compound	symmetry	functional	net magnetization [μ_B/atom]
triclinic Bi₂FeZrVS₉	P1, triclinic	ML-r²SCAN+rVV10	0.00